Estimates, from a fitted model

For each compound: ML-estimated bandgap [eV]; ML-estimated bulk modulus [GPa]; ML-estimated volume per atom [Å³]; ML-estimated indentation hardness [gigapascals]; ML-estimated static dielectric constant
Ir11P18.62Ge0.38 | 1.0, 220, 15.07, 16.5, 19
KAl0.2Ga0.8Se3 | 2.2, 19.8, 28.7, 1.46, 9
Sr4Sb3ClO8 | 3.4, 47.6, 18.76, 2.95, 11
Zn3Tm6P2H4O19 | 5.5, 134, 10.76, 7.3, 12
NaK3Ge3Se8 | 2.3, 16.9, 29.3, 1.25, 9
Mo0.9W0.1Te2 | 0.8, 37.7, 24.9, 2.32, 18
AlNa5Se4 [P2_1/m] | 3.1, 26.6, 25.0, 1.11, 9
HfGeS4 | 2.3, 43.8, 21.8, 3.42, 13
Rb0.9Cs0.1H | 4.6, 10.3, 28.1, 0.80, 9
Ag2Y2K2S5 | 2.8, 45.6, 23.9, 1.71, 12
Rb0.8K3.2Zr3Se15 | 1.8, 23.0, 28.5, 1.34, 13
Ba3P3S10Cl | 3.6, 28.3, 26.3, 1.70, 9
K1.88Rb0.12PtBr6 [Fm-3m] | 1.8, 14.6, 30.7, 0.82, 7.0
Mo0.85W0.15Se2 | 1.5, 47.0, 20.1, 3.86, 14
NaSeNO2 | 4.2, 26.8, 14.71, 0.76, 6.3
AgAl0.12Ga0.88O2 | 2.6, 162, 12.22, 6.6, 11
Yb2HgS4 | 2.1, 72, 24.1, 2.31, 14
SnGeSb2S6 | 1.6, 25.8, 24.4, 1.29, 40
Na2Ho2GeS5.1Se0.9 | 2.8, 37.4, 23.8, 2.71, 11
Ca2TeO | 3.4, 58, 22.7, 2.95, 13
Ag2CdSi1.92As0.08Te6 | 1.2, 30.5, 29.5, 1.77, 13
Sn0.68Ge0.32Se | 0.9, 36.2, 25.6, 0.89, 28
Ta0.32Hf0.68N0.5O1.5 | 2.6, 227, 11.35, 13.4, 24
Li0.96H0.04Sm2OsO6 | 1.5, 133, 11.88, 8.9, 20